Surrogate-model predictions

Crystal, Symmetry, System, Method, Migration barrier [eV]
SiGe, F-43m, "Ta atom at an interstitial site with charge +3, ordered zinc-blende", ML-HSE06, 1.83